# Neural-network predictions

1. orthorhombic Pr2US5 (001) surface [No. 62], from the bulk band edges: ML-r2SCAN+rVV10 (remark: 4f levels left out) ionization energy 5.2 eV
2. Rb2Tl2PbO6 [Cmcm], (151) surface, from the bulk band edges: ML-r²SCAN ionization energy 5.1 eV
3. orthorhombic Na2CdSi3S6 (110) surface [No. 26], from the bulk band edges: ML-r2SCAN+rVV10 ionization energy 5.3 eV
4. monoclinic BaTiF5 (33-1) surface [No. 15], from the bulk band edges: ML-HSE06 ionization energy 5.7 eV
5. low-temperature 4H-strontium manganite (001) surface, from the bulk band edges: ML-r2SCAN+U ionization energy 6.3 eV
6. trigonal Li7ScHf2N6 (10-11) surface [No. 162], from the bulk band edges: ML-r²SCAN ionization energy 3.1 eV
7. CsHgF3 [Pm-3m], (100) surface, from the bulk band edges: ML-HSE06 ionization energy 6.4 eV
8. rhombohedral MgInSbTe (11-20) surface [No. 160], from the bulk band edges: ML-r2SCAN+rVV10 ionization energy 5.1 eV